Estimates, from a fitted model

For each compound: ML-estimated refractive index; ML-estimated band gap energy [electronvolts]; ML-estimated Youngs modulus [gigapascals]
RbEuMgO3 1.88, 3.20, 103
Rb₃LiFeBr₆ 1.70, 2.94, 19.3
NaSmV₄O₁₂ 2.01, 2.71, 78
Ca₀.₉Tb₀.₁MnO₃.₀₃₆ 2.72, 1.47, 242
AgIn(SiO₃)₂ 1.78, 3.85, 137
FeH4(BrO)2 1.75, 3.30, 32.5
F₂ 1.41, 6.13, 8.9
NaZrCuF₇ 1.43, 4.35, 61
Pb₀.₅₈₉Cd₀.₂₉₂Fe₀.₀₂₃₈Sr₀.₀₉₅₂F₂ 1.70, 4.66, 60
NaCu₀.₇Sn₁.₃O₄ 1.97, 2.51, 138
SrH₂SeO₅ 1.62, 4.98, 59
SrAl2(GdO4)2 1.98, 5.66, 252
Gd₀.₉₅Dy₀.₀₅ClO 1.98, 5.71, 108
K₂Ba₂Cr₃O₁₂ 1.85, 2.55, 45.4
K0.91Na0.09FeS2O8 1.69, 2.58, 64
K₃Cr₂Cl₉ 1.77, 2.47, 24.9
KPH2SF6 1.39, 6.04, 14.1
Pr2TeS2 2.83, 2.24, 71
Pb₂GeCl₂O₃ 2.07, 3.76, 45.4
La₂SrBi₂O₇ 2.28, 2.87, 99
(NH₄)₂PbCl₆ 1.78, 3.85, 17.3
Ag3K3Al2F12 1.46, 4.94, 59
Li₂WO₆H₄ 1.63, 4.73, 40.7
Al₀.₄In₀.₆N 2.41, 2.38, 203